Rough figures, taken from calculations and perturbed at random.

The table lists the approximate r2SCAN meta-GGA conduction band offset (In0.25Ga0.75As less GaAs) for the interface of In0.25Ga0.75As on GaAs(001) as about -0.2 eV.
The approximate r2SCAN (Ansatz, unrelaxed) data give the shift of the electron barrier for substitutional S on Si site 2 (1 Ge and 3 Si neighbors) in layer 3 of the a-Ti0.33(Si,Ge)0.67/Si0.5Ge0.5 interface (sample 4) as about -0.17 eV.
Using approximate r2SCAN meta-GGA, we find that the lowest energy found relative to the nearest pair (charge -1, 3.64 Å apart) for substitutional sulfur on the nitrogen site next to substitutional lithium on the aluminum site in AlN is about 0.96 eV.
Evaluating the valence band offset (Ge less Si) for the Ge/Si(001) interface with approximate HSE06 hybrid DFT gives about 0.83 eV.
The approximate r2SCAN+rVV10 with HSE06 band edges value of the hole barrier for 1L-PdSe2 in contact with HfN(100) (remark: the sheet didn't stay whole; this method failed a lab check: a barrier's change between two contacts, against spectra) is about 0.88 eV.
For a native oxygen interstitial next to substitutional gallium on the indium site in c-In2O3, the binding energy (positive if they attract) (Ga_In(0) + O_i(+2) → Ga_In–O_i(+2)) at the approximate r2SCAN meta-GGA level of theory is about 0.3 eV.
Based on approximate PBE0, the transition level above valence band (+2/+1) for Mg on Al's site next to a vacancy of Al in alpha-Al2O3 (R-3c) (remark: Mg_Al–v_Al(+2) can rearrange into a lower defect; the host may rearrange around Mg_Al–v_Al(+2); Mg_Al–v_Al(+1) can rearrange into a lower defect; the host may rearrange around Mg_Al–v_Al(+1); Mg_Al–v_Al can rearrange into a lower defect) is estimated at 0.32 eV.
Result for Pm-3m ScAl3(100) on R3m GeTe(11-20) (remark: this method failed a lab check: work of separation), approximate r2SCAN+rVV10 level, work of separation: 1.42 J/m².
Evaluating the binding energy (positive if they attract) (between neutral defects) for substitutional zirconium on the aluminum site next to substitutional carbon on the aluminum site in α-Al2O3 (remark: C_Al–Zr_Al(0) has rearranged away from the named sites) with approximate HSE06 hybrid DFT gives 3.29 eV.
The value we adopt for the approximate r2SCAN with HSE06 band edges electron barrier of ZrCu5/6H-SiC(000-1) (remark: this method failed its lab check) is 1.62 eV.
Approximate HSE06 hybrid DFT | vacancy-mediated chlorine diffusion on the oxygen sublattice in β-Ga2O3 (charge state +1) | migration barrier (along [0 1 0]) | 4.08 eV
Note on manganese sitting on gallium or indium sites where the In0.5Ga0.5As layer meets the underlying InP(001) (areal density 1.43 × 10¹⁴ cm⁻²): partition energy (inside In0.5Ga0.5As less inside InP) with approximate r2SCAN meta-GGA is -0.1 eV.
The approximate r2SCAN with HSE06 band edges prediction for the electron barrier of Lu5Si3/Si(001), with Er segregated at the interface (remark: this method failed its lab check; 4f levels left out) is about 0.03 eV.
